The following values are all machine-learning estimates of the named functional's results, rather than calculations or measurements. Some random noise has been added.

Within the surrogate HSE06 approximation, the binding energy (cost of moving the two defects far apart, all species neutral) for the Sc interstitial and substitutional Sc on the Ge site side by side in rutile GeO2 takes the value 4.08 eV.
The pairwise binding energy obtained with surrogate HSE06 for the 1NN complex of Sb on the O sublattice with the V_O defect in rutile GeO2 (remark: all defects neutral) is about 1.8 eV.
Entry for ZnO with one Ge atom in place of a host Zn atom sitting right next to the Ti-on-Zn substitution: surrogate HSE06 pair stabilization energy (energy saved by combining two neutral defects into a neutral complex) = 0.51 eV.
At the surrogate HSE06 level, the neutral-state binding energy for the first-neighbour pair formed by an interstitial O atom and Ag at an interstitial site in WSe2 (P63/mmc) is 0.0 eV.
We consider a vacancy left by a missing O atom paired with Ta at an interstitial site at nearest-neighbour distance in β-Ga2O3, for which the surrogate HSE06 pair binding energy (energy of the isolated neutral defects minus that of the neutral pair) is 1.3 eV.
Q: What is the surrogate HSE06 association energy (energy released on pairing, with all species neutral) for Ca substituting for N next to Ta occupying one Si site in orthorhombic Si2N2O? A: 4.3 eV.
The value we adopt for the surrogate HSE06 defect-pair binding energy of an added Na atom on top of the layer directly beside substitutional Si on the Mo site in monolayer MoTe2 (remark: all defects neutral) is 1.30 eV.
We consider the nearest-neighbour configuration of a vacant Ga site and Ag occupying one Zn site in crystalline InGaZnO4, with Ga and Zn ordered in rows (remark: all defects neutral), for which the surrogate HSE06 defect-defect binding energy is 1.3 eV.
Within the surrogate HSE06 approximation, the defect-pair binding energy for the centre in monolayer MoTe2 resulting from the capture of a single Pd adatom by the Mo monovacancy (remark: all defects neutral) takes the value 3.2 eV.
Note on one Al atom in an interstitial position trapped at the Se vacancy in WSe2 (P63/mmc): binding energy (drop in energy from two distant neutral defects to one neutral pair) with surrogate HSE06 is about 2.2 eV.
The neutral-pair binding energy that surrogate HSE06 assigns to a single Ru interstitial and one F atom in an interstitial position side by side in CeO2 (Fm-3m) is 2.6 eV.
Using surrogate HSE06, we find that the binding energy (energy released when two neutral defects form a neutral pair) for a pair of adjacent defects in monoclinic HfO2 comprising the V_O defect and a single Au interstitial is 5.6 eV.
